Estimates for ideal, clean interfaces

1. BaMg<sub>2</sub>Sb<sub>2</sub>(0001) [P-3m1] deposited on ZnSe(111)B [F-43m]: estimated r²SCAN+rVV10 work of separation (WoS) 1.16 J/m²
2. Ta(110) [Im-3m] deposited on MoGe<sub>2</sub>(001) [Pnma]: estimated r²SCAN+rVV10 work of separation (WoS) 4.29 J/m²
3. Ag(111)/YAlO<sub>3</sub>(010) stack: estimated r²SCAN+rVV10 (remark: this method failed a lab check: a work of adhesion's change between two substrates) interfacial cleavage energy 1.4 J/m²
4. SrPd<sub>2</sub>(111) [Fd-3m] deposited on Ho(0001) [P6<sub>3</sub>/mmc]: estimated r²SCAN+rVV10 work of separation (WoS) 2.6 J/m²
5. Pbam Ru5Si3(010) on R32 Ni3S2(10-11): estimated r²SCAN+rVV10 work of separation (WoS) 2.43 J/m²
6. Bi<sub>12</sub>GeO<sub>20</sub>(110) [I23] deposited on ZrO<sub>2</sub>(100) [P4<sub>2</sub>/nmc]: estimated r²SCAN+rVV10 work of separation (WoS) 1.38 J/m²
7. LiAlSi(110) [F-43m] deposited on InSb(110) [F-43m]: estimated r²SCAN+rVV10 work of separation (WoS) 0.83 J/m²
8. La(111)/WSi<sub>2</sub>(001) stack: estimated r²SCAN+rVV10 (remark: this method has passed no lab check, and failed one on pairs that react) interfacial cleavage energy 3.44 J/m²
9. NaInS<sub>2</sub>(10-14) [R-3m] deposited on Ge(110) [Fd-3m]: estimated r²SCAN+rVV10 work of separation (WoS) 0.63 J/m²
10. Zr(0001) on N-ended MoN(11−20) (δ-MoN structure): estimated r²SCAN+rVV10 (remark: this method has passed no lab check, and failed one on pairs that react) interfacial cleavage energy 4.43 J/m²
11. Pm-3m KMgF3(100) on Pnma CaH2(011): estimated r²SCAN+rVV10 work of separation (WoS) 0.73 J/m²
12. Zr<sub>3</sub>Al<sub>3</sub>C<sub>5</sub>(0001) [P6<sub>3</sub>/mmc] deposited on Nb<sub>5</sub>Se<sub>4</sub>(110) [I4/m]: estimated r²SCAN+rVV10 work of separation (WoS) 1.42 J/m²
13. TaGe<sub>2</sub>(10-10) [P6<sub>2</sub>22] deposited on Co(10-10) [P6<sub>3</sub>/mmc]: estimated r²SCAN+rVV10 work of separation (WoS) 3.44 J/m²
14. Pnma Fe3C(110) on P63/mmc Tc(0001): estimated r²SCAN+rVV10 work of separation (WoS) 4.83 J/m²
15. Cr<sub>5</sub>B<sub>3</sub>(101) [I4/mcm] deposited on Cu(100) [Fm-3m]: estimated r²SCAN+rVV10 work of separation (WoS) 3.97 J/m²
16. MnAs(10-10) [P6<sub>3</sub>/mmc] deposited on ScGe<sub>2</sub>(001) [Cmcm]: estimated r²SCAN+rVV10 work of separation (WoS) 1.53 J/m²